Surrogate-model predictions

ML-r²SCAN+rVV10 predicts that Fm-3m Ca(110) on Fm-3m Li2S(110) (remark: this method failed a lab check: work of separation) has a work of separation of 0.83 J/m².

ML-r²SCAN+rVV10 predicts that a Pm-3m LuMg (100)/P4/nmm Ba2OTe (001) junction (remark: this method failed a lab check: work of separation) has a work of separation of 0.58 J/m².

ML-r²SCAN+rVV10 predicts that a Pm-3n Nb3Au (111)/R-3m Bi2Se3 (0001) junction (remark: this method failed a lab check: work of separation) has a work of separation of 2.81 J/m².

ML-r²SCAN+rVV10 predicts that an I4/mcm TlSe (100)/Ibam Ba2ZnSb2 (110) junction has a work of separation of 0.9 J/m².

ML-r²SCAN+rVV10 gives Pna21 MgSiN2(010) on R-3 MgTiO3(01-12) a work of separation of 3.29 J/m².

ML-r²SCAN+rVV10 gives a P6_3/mmc Tc (0001)/Cmcm ZrGe2 (001) junction a work of separation of 3.34 J/m².

ML-r²SCAN+rVV10 gives a Fm-3m Co2FeAl (110)/R-3m CsICl2 (01-12) junction (remark: this method failed a lab check: work of separation) a work of separation of 1.66 J/m².

ML-r²SCAN+rVV10 predicts that a R-3m KNdS2 (0001)/Fm-3m MgO (100) junction has a work of separation of 0.22 J/m².

ML-r²SCAN+rVV10 predicts that a Pm-3m TbMg (100)/P2/c InTaO4 (110) junction (remark: this method failed a lab check: work of separation) has a work of separation of 3.22 J/m².

ML-r²SCAN+rVV10 predicts that a Fddd TiSi2 (010)/Cmcm Pd3S (001) junction has a work of separation of 3.16 J/m².

ML-r²SCAN+rVV10 gives a P4/mcc NbTe4 (100)/P6_3/mmc PdTe (10-10) junction a work of separation of 0.41 J/m².

ML-r²SCAN+rVV10 predicts that a P3_121 IrGe4 (0001)/P6_3/mmc CrSb (10-10) junction has a work of separation of 1.83 J/m².